Estimates for ideal, clean interfaces

1. P-3m1 Co2AlSi2(01-11) on Cmce CoGe2(111): ML-r2SCAN+rVV10 work of interfacial separation 2.98 J m-2
2. Cmcm Pd3Te2(110) on P-3m1 La2O3(0001): ML-r2SCAN+rVV10 (remark: this method failed a lab check: work of separation) work of interfacial separation 0.83 J m-2
3. R-3c LaCuO3(11-20) on Cmcm TiSi2(021): ML-r2SCAN+rVV10 work of interfacial separation 3.33 J m-2
4. CuAlS2(101) (I-42d) on a HfO2(011) (Pbca) substrate: ML-r2SCAN+rVV10 work of interfacial separation 1.83 J m-2